* KSnSb in P63mc: ML-r2SCAN and r2SCAN+rVV10 ε_inf 10.0